Q: What does ML-r2SCAN+rVV10 give for a film of Re (0001) on NaCl (001) (rock salt type) (remark: this method failed a lab check)?
A: The reversible work per unit area to separate the interface into two free surfaces is 0.44 J m-2.

Task: estimate the ML-r2SCAN+rVV10 with HSE06 band edges result for a film of Rh (001) on YTaO4 (010) (M′-fergusonite type).
Answer: n-SBH 1.57 eV

Task: estimate the ML-r2SCAN meta-GGA result for a neutral Be vacancy in AgCuBeGeS4 [I-4] (Be-rich).
Answer: E_f 3.02 eV

Q: What does ML-r2SCAN meta-GGA give for Ta2Ru4SnGe [I41/amd]?
A: The elastic shear modulus is 92 GPa.

Task: estimate the ML-HSE06 hybrid DFT result for cubic Zn4Ga6O12S [I-43m, No. 217].
Answer: ε∞ 3.27

Task: estimate the ML-r2SCAN+rVV10 result for amorphous 43.9Ga2O3·56.1ZnO (remark: a learned potential made the glass).
Answer: mass density ρm 5.27 g/cm^3

Q: What does ML-HSE06 hybrid DFT give for TiFeIrAl [F-43m]?
A: The predicted electronic band gap is 1.19 eV.

Q: What does ML-r2SCAN meta-GGA give for orthorhombic NdWB4 [Pbam, No. 55]?
A: The effective mass of a hole (m*h) is 0.43 mₑ.

Task: estimate the ML-r2SCAN meta-GGA result for amorphous 82.9SiO2·10.5Al2O3·6.6TiO2 (remark: a learned potential made the glass).
Answer: predicted bandgap energy with band tails included 3.46 eV

Q: What does ML-r2SCAN+rVV10 with HSE06 band edges give for a La monovacancy in orthorhombic LaCuSnS3 [Pnma, No. 62] (remark: further charges may be stable)?
A: The acceptor ionization energy (0/-) is 0.10 eV.

Q: What does ML-r2SCAN meta-GGA give for Mg2ZrTiN4 [P2/m]?
A: The effective mass of a hole (m*h) is 0.61 mₑ.

Task: estimate the ML-r2SCAN and r2SCAN+rVV10 result for rhombohedral RbScSi2Te4S2 [R-3m, No. 166].
Answer: ε(0) 9.7

Q: What does ML-r2SCAN+rVV10 give for a film of Fm-3m Cu (111) on R-3 CaSnF6 (11-20), fit 2 (remark: this method failed a lab check)?
A: The work per unit area to separate the interface into two free surfaces is 0.42 J m-2.

Task: estimate the ML-r2SCAN+rVV10 result for NiAl(110) on Al2O3(01−12) (corundum structure) (remark: this method failed a lab check).
Answer: reversible work per unit area to separate the interface into two free surfaces 1.21 J m-2

Q: What does ML-HSE06 hybrid DFT give for monoclinic LaAg11BiNb3O16 [Cm, No. 8]?
A: The predicted electronic band gap is 2.18 eV.

Task: estimate the ML-r2SCAN meta-GGA result for amorphous Y57Ti43 (remark: a learned potential made the glass).
Answer: mass density ρm 4.44 g/cm^3

Q: What does ML-r2SCAN+rVV10 give for a film of CuZn (110) on Mg-terminated MgB2 (0001) (aluminium diboride type) (remark: this method failed a lab check)?
A: The reversible work per unit area to separate the interface into two free surfaces is 2.51 J m-2.

Q: What does ML-r2SCAN meta-GGA give for the (001) surface of Sb2S5 [Pccn]?
A: The IP is 5.89 eV.

Task: estimate the ML-r2SCAN+rVV10 result for a film of I-43d Bi4Ge3O12 (110) on Fm-3m CeO2 (111) (remark: this method failed a lab check).
Answer: work per unit area to separate the interface into two free surfaces 0.99 J m-2

Q: What does ML-r2SCAN+U give for LiCd2CrF8 [Cmmm] (at 300 K)?
A: The phonon thermal conductivity of the isotopically pure crystal is 2.87 W m-1 K-1.

Q: What does ML-r2SCAN meta-GGA give for a neutral O monovacancy in tetragonal Ba2CuVO6 [I4/m, No. 87] (oxygen chemical potential at its upper limit)?
A: The E_f is 0.53 eV.

Task: estimate the ML-r2SCAN+rVV10 result for the Os (0001)/Sb2Te3 monolayer junction.
Answer: unrelaxed interfacial cleavage energy 2.02 J m-2

Task: estimate the ML-r2SCAN+U result for the (021) surface of monoclinic Zn4NiMn3O8 [C2/m, No. 12].
Answer: γ_surf 1.07 J m-2

Task: estimate the ML model of the study of adsorption in HSE06+D4 (starting from r2SCAN+rVV10's structures) result for the (001) surface of tetragonal Ba5Ge2Si [I4/mcm, No. 140].
Answer: H adsorption energy (HSE06+D4) -0.59 eV